Estimates, from a fitted model

# ML-estimated lattice constant c [Å]; ML-estimated thermal conductivity [W/(m K)]
Ba0.85Nb0.15As2Ru2 (I4/mmm) | 12.79, 13.1
BaPr2MgS5 (I4/mcm) | 14.44, 1.00
KFeC6O3F3 (R-3) | 14.01, 2.48
ScBa2FeAsN3 (P4/nmm) | 11.52, 2.79
GdGaP (P-6m2) | 8.20, 10.3
Er3Cu9(OH)19Br8 (R-3) | 8.62, 2.00
BaSc0.1Ti0.9O2.938 (P6_3/mmc) | 10.68, 2.01
Ba3Y4S9 (R3) | 28.89, 1.63
SrZnSi (P6_3/mmc) | 8.84, 3.96
SrMgPF (P4/nmm) | 9.77, 3.48
CoNbRh (P63/mmc) | 8.18, 15.0
Ca2Ti2V2As4O (I4/mmm) | 14.26, 2.69
HoGeIr (P-62m) | 3.947, 9.0
CsAuF4 (I4/mcm) | 10.83, 0.92
LuGaO3 (R-3c) | 15.52, 7.1
SnSiTe3 (P-31m) | 8.40, 2.24
Hf6Ga5.76Pd1.24 (R-3m) | 8.58, 12.1
SrAg4P2 (R-3m) | 21.00, 11.3
LaCo0.2Ni0.8O3 (R-3c) | 15.45, 3.63
NdAg2As2 (I4/mmm) | 8.83, 11.7
MgFeGe (P4/nmm) | 5.76, 8.2
SiBi (P4/nmm) | 7.65, 14.4
TiGa2 (P6/mmm) | 6.75, 26.6
Tm2Si5Ni3 (P4/mnc) | 7.25, 17.6